# Properties predicted by machine learning for materials that may not exist

With ML-DFT-r2SCAN, we obtain for β-Ga2O3(100) with a SrSi overlayer an interface energy per unit area of -3.10 J/m².